Cd4Ta2O9 (Pbcn, no. 60), neutral missing oxygen atom, O-rich by ML-GGA-PBEsol => defect formation enthalpy ΔH_f 4.01 eV
TaMnGaC (P-42m, no. 111), neutral missing manganese atom, Mn-rich by ML-r²SCAN => defect formation enthalpy ΔH_f 1.56 eV
Cs2ReI6 (Fm-3m), neutral I vacancy, I-rich by ML-r²SCAN+rVV10 => defect formation enthalpy ΔH_f 1.96 eV
ZnSnO (R3m, no. 160), neutral missing oxygen atom, O-rich by ML-r²SCAN => defect formation enthalpy ΔH_f 3.36 eV
MgSbO(PO4) (P-1), neutral O vacancy, O-rich by ML-PBE0 => defect formation enthalpy ΔH_f 4.19 eV
WSn2 (P6222, no. 180), neutral missing tungsten atom, W-rich by ML-r²SCAN => defect formation enthalpy ΔH_f 0.13 eV
In8PbSb (P4/m, no. 83), neutral missing indium atom, In-rich by ML-r²SCAN => defect formation enthalpy ΔH_f 0.21 eV
SnGe5Te7 (Cmc21, no. 36), neutral missing germanium atom, Ge-rich by ML-r²SCAN+rVV10 => defect formation enthalpy ΔH_f 0.48 eV
Sc2AgZn4Si3 (P-4m2), neutral Zn vacancy, Zn-rich by ML-r²SCAN => defect formation enthalpy ΔH_f 0.07 eV
FeIr2Mn3 (P4/mmm, no. 123), neutral missing iron atom, Fe-rich by ML-r²SCAN => defect formation enthalpy ΔH_f 1.50 eV
PtTiTe4 (P-3m1, no. 164), neutral missing titanium atom, Ti-rich by ML-r²SCAN => defect formation enthalpy ΔH_f 3.78 eV
LaAg3Al4O12 (Im-3, no. 204), neutral missing aluminum atom, Al-rich by ML-r²SCAN => defect formation enthalpy ΔH_f 12.54 eV
Au2Rh5 (C2/c, no. 15), neutral missing rhodium atom, Rh-rich by ML-r²SCAN => defect formation enthalpy ΔH_f 0.84 eV
Ra9Al4B2O18 (R-3c), neutral Ra vacancy, Ra-rich by ML-r²SCAN => defect formation enthalpy ΔH_f 7.17 eV
CaLaPd2Mg4 (P21/c, no. 14), neutral missing lanthanum atom, La-rich by ML-r²SCAN => defect formation enthalpy ΔH_f 2.44 eV
GaIn4Sb5 (Imm2), neutral Sb vacancy, Sb-rich by ML-r²SCAN+rVV10 => defect formation enthalpy ΔH_f 2.37 eV
Cd3Ga2Si3O12 (Ia-3d, no. 230), neutral missing gallium atom, Ga-rich by ML-r²SCAN => defect formation enthalpy ΔH_f 10.87 eV
NaInGeTe3 (P3m1), neutral Te vacancy, Te-rich by ML-r²SCAN+rVV10 => defect formation enthalpy ΔH_f 1.41 eV
Ti9Al2GaI2N4 (Immm, no. 71), neutral missing nitrogen atom, N-rich by ML-r²SCAN => defect formation enthalpy ΔH_f 4.11 eV
Mg3HfN4 (Cmmm, no. 65), neutral missing nitrogen atom, N-rich by ML-r²SCAN => defect formation enthalpy ΔH_f -0.41 eV
Sc2W3O12 (Pbcn), neutral W vacancy, W-rich by ML-r²SCAN => defect formation enthalpy ΔH_f 13.23 eV
Zr3MoN6 (P42/nnm, no. 134), neutral missing nitrogen atom, N-rich by ML-r²SCAN => defect formation enthalpy ΔH_f 0.68 eV
SrPoO3 (Pnma, no. 62), neutral missing oxygen atom, O-rich by ML-r²SCAN => defect formation enthalpy ΔH_f 2.99 eV
InGaSiTe (R-3, no. 148), neutral missing tellurium atom, Te-rich by ML-HSE => defect formation enthalpy ΔH_f 2.50 eV